Machine-learning estimates, not calculations

With ML-estimated r2SCAN+rVV10, we obtain for P63/mmc Zn(0001) on Pmmn Cu3Ge(100) an interface separation energy of 1.91 J/m².
Calculations on cubic SiGe(110)/antifluorite Na$_{2}$O(110) with ML-estimated r2SCAN+rVV10 yield an interface separation energy of 2.01 J/m².
With ML-estimated r2SCAN+rVV10, we obtain for β′-NbRu(110)/monoclinic Ni$_{5}$Ge$_{3}$(100) an interface separation energy of 4.25 J/m².
Calculations on tetragonal Ba$_{2}$Nb$_{5}$O$_{9}$(001)/cubic FeNi$_{3}$(111) with ML-estimated r2SCAN+rVV10 yield an interface separation energy of 2 J/m².
With ML-estimated r2SCAN+rVV10, we obtain for cubic TmAu(111)/rhombohedral Sb(0001) an interface separation energy of 1.77 J/m².
Calculations on cubic Pd$_{13}$Te$_{3}$(100)/cubic TiW(100) [bcc (100)] with ML-estimated r2SCAN+rVV10 yield an interface separation energy of 5.25 J/m².
With ML-estimated r2SCAN+rVV10, we obtain for Fm-3m HgF2(111) on Fm-3m Na2S(111) an interface separation energy of 0.78 J/m².
Calculations on D022 NbGa$_{3}$(001)/orthorhombic Ir$_{2}$Si(001) with ML-estimated r2SCAN+rVV10 yield an interface separation energy of 3.5 J/m².